Values estimated by a neural network for known or invented materials

Compound; Space group; Case; Method; Remark; Result
Bi3AsTe6; R3m; -; ML-r²SCANh; -; energy of formation -0.2 eV per atom
Li3PCr; P21/m; (301) face; ML-r²SCAN; -; work function 2.7 eV
ZnYO4; I41/a; (001) face; ML-r²SCAN+U; -; surface energy 0.8 J/m²
Sc4Y2SiS5; Cmmm; (130) face; ML-r²SCAN; -; surface energy 0.7 J/m²
Zn2HgMg2S5; I-4m2; -; ML-r²SCAN+rVV10; without LO-TO splitting; top optical phonon 396 cm⁻¹
β-In0.25Ga1.75O3/β-In0.5Ga1.5O3 heterojunction grown on β-ScGaO3(001); -; -; an ML model of a dielectric-dependent hybrid + SOC; this method failed a lab check; hole barrier from the first layer into the second -0.1 eV
amorphous P68La18Hf14 oxide; -; -; ML-r²SCAN; a learned potential made the glass; static dielectric constant 8
Si2AgH4I6Cl5; Fmmm; -; ML-HSEsol; without LO-TO splitting; top optical phonon 1959 cm⁻¹
Pd4Ag4Ni2Ga3; P63/mmc; -; ML-r²SCAN; -; plasma frequency 4.7 eV
3C-SiC(110) covered by RhTe2; -; -; ML-r²SCAN with HSE06 band edges; this method failed a lab check; electron barrier 0.5 eV
CaZr0.5Sn0.5O3/Ba0.5Pb0.5Sn0.25Ti0.75O3 heterojunction grown on SrSn0.5Ti0.5O3(001); -; -; an ML model of a dielectric-dependent hybrid + SOC; this method failed a lab check; hole barrier from the first layer into the second -1.3 eV
AlN(10-10) covered by HfOs; -; -; ML-r²SCAN with HSE06 band edges; this method failed a lab check; electron barrier 2.5 eV